Within ML-DFT (r2SCAN), CaRhPtAl5 (Imm2) is found to have an rms band velocity at the Fermi level of 6.54 ×10⁵ m/s.

chalcopyrite silver indium telluride (001) with an orthorhombic LaRh(010) overlayer, fit 2 was studied in ML-r²SCAN+rVV10, where its interface dipole equals -2.34 eV.

Within ML-DFT (r2SCAN), Zr<sub>2</sub>Zn<sub>3</sub>Ga (Fmmm) is found to have a DOS at E<sub>F</sub> with SOC of 0.426 per eV per atom.

Within ML-DFT (r2SCAN), Li<sub>2</sub>RhRaO<sub>6</sub> (Pnn2) is found to have a Young's modulus of 78 GPa.

Within ML-r²SCAN+rVV10 and r²SCAN, Ga2TeSe2 (I41md) is found to have a longitudinal d<sub>max</sub> of 1.9 pC/N.

C<sub>27</sub>H<sub>27</sub>NO<sub>4</sub> (P1) was studied in ML-r²SCAN+rVV10, where its shear wave velocity equals 1.93 km s⁻¹.

La<sub>2</sub>RuAu<sub>3</sub>In<sub>4</sub> (P-4m2) was studied in ML-DFT (r2SCAN), where its bulk modulus equals 89 GPa.

Within ML-DFT (r2SCAN), VCu<sub>5</sub>Al<sub>2</sub> (P4/mmm) is found to have a lowest free-carrier plasma energy of 2.89 eV.